According to an ML model of a dielectric-dependent hybrid + spin-orbit coupling, the β-(AlxIn1−x)2O3 (x = 0.75)/β-(AlxGa1−x)2O3 (x = 0.25) heterojunction grown on β-Al1.5In0.25Ga0.25O3(001) (remark: this method failed a lab check) has a valence-band offset (first layer minus the second layer) of -0.20 eV.